Machine-learning estimates for possibly hypothetical materials

ML-r2SCAN+U run on Fe8Mo3As2O26 (P1) finished: band gap pressure coefficient = -4 meV/GPa